InGa₂As₃ (space group #9), Zn substituting for In; an ML model of the study of a defect (r2SCAN+rVV10, against HSE06's band edges) (remark: further charges may be stable); defect's formation energy in mid-gap, under the growth that favours it: 0.02 eV